Estimated by a model fitted to DFT

ML-predicted r2SCAN+rVV10 predicts that P63/mmc Os(0001) on I-42d CuInSe2(101) (remark: this method failed a lab check: work of separation) has an interfacial work of separation of 1.9 J/m^2.
ML-predicted r2SCAN+rVV10 gives a film of rhombohedral Ba₂PCl (101̄4) on rhombohedral RbLaSe₂ (101̄4) an interfacial work of separation of 1 J/m^2.